These calculated values have been blurred a little, so none is exact

Compound  Space group  Case  Functional  Remark  Result
cubic cadmium telluride  -  Ag-on-Cd substitution  approximate hybrid DFT (HSE06)  -  charge-state transition level (−1/0) referenced to the VBM 0.09 eV
zinc-blende indium phosphide  -  complex formed by a C-on-P substitution and antisite P on the In sublattice  approximate hybrid DFT (HSE06)  -  charge-state transition level (0/+1) referenced to the VBM 1.25 eV
monoclinic IGZO (InGaZnO4)  P2/m, monoclinic  complex formed by a Sn-on-In substitution and F at an interstitial site, ordered mixed crystal  approximate hybrid DFT (HSE06)  Sn_In–F_i(+2) can rearrange into a lower defect; Sn_In–F_i(+1) is lower with its parts further apart; the host may rearrange around Sn_In–F_i(+1); Sn_In–F_i can rearrange into a lower defect  charge-state transition level (+1/+2) referenced to the VBM 0.11 eV
α-quartz GeO2  P3121  Al on Ge's site next to interstitial H  approximate hybrid DFT (HSE06)  the host may rearrange around Al_Ge–H_i(-2); at or just beyond a band edge in HSE06  charge-state transition level (−2/0) referenced to the VBM 5.61 eV
4H-silicon carbide  -  complex formed by a Be-on-Si substitution and F at an interstitial site  approximate hybrid DFT (HSE06)  Be_Si–F_i can rearrange into a lower defect  charge-state transition level (−3/−1) referenced to the VBM 2.62 eV
β-gallium oxide  -  complex formed by a Mg-on-Ga substitution and a Ga-site vacancy  approximate hybrid DFT (HSE06)  Mg_Ga–v_Ga(-3) may not be converged; Mg_Ga–v_Ga(-4) may not be converged; Mg_Ga–v_Ga can rearrange into a lower defect  charge-state transition level (−4/−3) referenced to the VBM 2.38 eV
sinoite (disilicon dinitride oxide)  -  complex formed by an Al-on-Si substitution and an O-site vacancy  approximate hybrid DFT (HSE06)  -  charge-state transition level (−1/+1) referenced to the VBM 2.36 eV
monoclinic zirconia  P2_1/c, monoclinic  complex formed by an Al-on-Zr substitution and a Ge-on-Zr substitution  approximate hybrid DFT (HSE06)  the host may rearrange around Al_Zr–Ge_Zr(+1); the host may rearrange around Al_Zr–Ge_Zr(+2)  charge-state transition level (+1/+2) referenced to the VBM 0.01 eV
alpha-quartz SiO2  P3221  B on Si's site next to interstitial K  approximate hybrid DFT (HSE06)  the host may rearrange around B_Si–K_i(-2); some electrons of B_Si–K_i(-2) may be the host's own  charge-state transition level (−2/0) referenced to the VBM 7.38 eV
wurtzite gallium nitride  -  complex formed by a Be-on-Ga substitution and a P-on-N substitution  approximate hybrid DFT (HSE06)  Be_Ga–P_N can rearrange into a lower defect  charge-state transition level (−1/0) referenced to the VBM 0.97 eV
2H-aluminum nitride  -  complex formed by a Si-on-Al substitution and a Zr-on-Al substitution  approximate hybrid DFT (HSE06)  the host may rearrange around Si_Al–Zr_Al(-1); the host may rearrange around Si_Al–Zr_Al(-2)  charge-state transition level (−2/−1) referenced to the VBM 5.32 eV
zinc-blende GaSb  F-43m  Ga on Sb's site next to Si on Sb's site  approximate hybrid DFT (HSE06)  -  charge-state transition level (−3/−2) referenced to the VBM 0.42 eV
2H-MoS2  P63/mmc  Re on Mo's site  approximate hybrid DFT (HSE06)  the donor level of Re_Mo is probably too deep  charge-state transition level (0/+1) referenced to the VBM 0.7 eV
monoclinic HZO (HfZrO4)  Pc, monoclinic  N-on-O substitution, ordered mixed crystal  approximate hybrid DFT (HSE06)  -  charge-state transition level (+2/+3) referenced to the VBM 1.27 eV
cubic yttrium oxide  Ia-3, cubic  complex formed by an Al-on-Y substitution and a Si-on-Y substitution  approximate hybrid DFT (HSE06)  -  charge-state transition level (+1/+2) referenced to the VBM 0.95 eV
diamond cubic silicon  Fd-3m, cubic  complex formed by substitutional Sn and Cl at an interstitial site  approximate hybrid DFT (HSE06)  at or just beyond a band edge in HSE06  charge-state transition level (−1/0) referenced to the VBM 0.82 eV
theta-alumina  -  N-on-O substitution  approximate hybrid DFT (HSE06)  -  charge-state transition level (−1/0) referenced to the VBM 2.56 eV
ZrSiO4  I41/amd  Al on Si's site next to Y on Zr's site  approximate hybrid DFT (HSE06)  the host may rearrange around Al_Si–Y_Zr(+1)  charge-state transition level (0/+1) referenced to the VBM 0.24 eV
HfO2  Pca21  Sc on Hf's site next to Si on Hf's site  approximate hybrid DFT (HSE06)  the host may rearrange around Sc_Hf–Si_Hf(+1); the host may rearrange around Sc_Hf–Si_Hf(+2)  charge-state transition level (+1/+2) referenced to the VBM 0.7 eV
cubic gallium arsenide  -  complex formed by a Cu-on-Ga substitution and a N-on-As substitution  approximate hybrid DFT (HSE06)  -  charge-state transition level (−2/−1) referenced to the VBM 0.24 eV
h-boron nitride  -  complex formed by antisite N on the B sublattice and a B-site vacancy  approximate hybrid DFT (HSE06)  -  charge-state transition level (−2/−1) referenced to the VBM 3.52 eV
rock-salt magnesium oxide  -  complex formed by a Li-on-Mg substitution and a Ti-on-Mg substitution  approximate hybrid DFT (HSE06)  -  charge-state transition level (0/+1) referenced to the VBM 3.72 eV
diamond-cubic germanium  Fd-3m, cubic  complex formed by substitutional As and substitutional C  approximate hybrid DFT (HSE06)  -  charge-state transition level (−1/0) referenced to the VBM 0.3 eV
wurtzite zinc oxide  P6_3mc, hexagonal  complex formed by a N-on-O substitution and a N-on-O substitution  approximate hybrid DFT (HSE06)  -  charge-state transition level (−1/+2) referenced to the VBM 1.48 eV
wurtzite beryllium oxide  -  B-on-Be substitution  approximate hybrid DFT (HSE06)  B_Be(-4) can rearrange into a lower defect; B_Be(-4) may not be converged  charge-state transition level (−4/−3) referenced to the VBM 8.41 eV
2H-WSe2  P63/mmc  Ta on W's site next to a vacancy of W  approximate hybrid DFT (HSE06)  Ta_W–v_W(-3) may not be converged  charge-state transition level (−3/−2) referenced to the VBM 1.07 eV
fluorite calcium fluoride  -  complex formed by an Y-on-Ca substitution and a F self-interstitial  approximate hybrid DFT (HSE06)  the host may rearrange around Y_Ca–F_i(-1)  charge-state transition level (−1/0) referenced to the VBM 9.3 eV
β-silicon nitride  -  complex formed by a C-on-N substitution and a Mg-on-Si substitution  approximate hybrid DFT (HSE06)  C_N–Mg_Si can rearrange into a lower defect  charge-state transition level (−3/−2) referenced to the VBM 3.88 eV
zinc-blende ZnS  F-43m, cubic  complex formed by an Ag-on-Zn substitution and a Cl-on-S substitution  approximate hybrid DFT (HSE06)  -  charge-state transition level (0/+1) referenced to the VBM 0.53 eV
cuprite (cuprous oxide)  -  complex formed by a Cl-on-O substitution and H at an interstitial site  approximate hybrid DFT (HSE06)  -  charge-state transition level (0/+1) referenced to the VBM 0.37 eV
bixbyite scandium oxide  -  complex formed by a Zr-on-Sc substitution and an O-site vacancy  approximate hybrid DFT (HSE06)  -  charge-state transition level (−2/−1) referenced to the VBM 5 eV
anatase titanium dioxide  -  complex formed by a Mg-on-Ti substitution and a N-on-O substitution  approximate hybrid DFT (HSE06)  Mg_Ti–N_O(+5) has rearranged away from the named sites; Mg_Ti–N_O(+5) may not be converged  charge-state transition level (+2/+5) referenced to the VBM 1.74 eV